Machine-learning estimates, not calculations

| compound | functional | remark | result |
|---|---|---|---|
| I4/mcm V5Si3(100) on Pa-3 PdSb2(100) | ML-r2SCAN+rVV10 | - | work per unit area to separate the interface into two free surfaces 3.02 J/m² |
| Im-3m Nb(110) on Fm-3m K2S(111) | ML-r2SCAN+rVV10 | this method failed a lab check: work of separation | work per unit area to separate the interface into two free surfaces 0.4 J/m² |
| TbHg(110) [Pm$\bar{3}$m]/OsSb$_2$(010) [Pnnm] interface | ML-r2SCAN+rVV10 | this method failed a lab check: work of separation | work per unit area to separate the interface into two free surfaces 2.03 J/m² |
| Ti$_3$O(0001) [P$\bar{3}$1c]/LiPd(0001) [P$\bar{6}$m2] interface | ML-r2SCAN+rVV10 | - | work per unit area to separate the interface into two free surfaces 4.62 J/m² |
| Ru(0001) [P6$_3$/mmc]/Cu$_2$CdGeTe$_4$(110) [I$\bar{4}$2m] interface | ML-r2SCAN+rVV10 | this method failed a lab check: work of separation | work per unit area to separate the interface into two free surfaces 2.38 J/m² |
| Ag$_2$F(01$\bar{1}$1) [P$\bar{3}$m1]/TiN(100) [Fm$\bar{3}$m] interface | ML-r2SCAN+rVV10 | - | work per unit area to separate the interface into two free surfaces 1.95 J/m² |
| P212121 BaSiO3(001) on Pna21 BeSiN2(100) | ML-r2SCAN+rVV10 | - | work per unit area to separate the interface into two free surfaces 2.51 J/m² |
| Pd(111) [Fm$\bar{3}$m]/Ti$_3$InN(111) [Pm$\bar{3}$m] interface | ML-r2SCAN+rVV10 | - | work per unit area to separate the interface into two free surfaces 4.9 J/m² |
| Ta$_2$N(0001) [P$\bar{3}$1m]/WS$_2$(0001) [P6$_3$/mmc] interface | ML-r2SCAN+rVV10 | this method failed a lab check: work of separation | work per unit area to separate the interface into two free surfaces 2.21 J/m² |
| TiAl(101)/N-terminated TaN(10$\bar{1}$2) (tungsten carbide structure) | ML-r2SCAN+rVV10 | this method has passed no lab check, and failed one on pairs that react | reversible work per unit area to separate the interface into two free surfaces 3.89 J/m² |
| K$_2$Pt(110) [Fm$\bar{3}$m]/Cs$_2$O(0001) [R$\bar{3}$m] interface | ML-r2SCAN+rVV10 | - | work per unit area to separate the interface into two free surfaces 0.26 J/m² |
| In(001) [I4/mmm]/RbGeI$_3$(110) [Pm$\bar{3}$m] interface | ML-r2SCAN+rVV10 | this method failed a lab check: work of separation | work per unit area to separate the interface into two free surfaces 0.22 J/m² |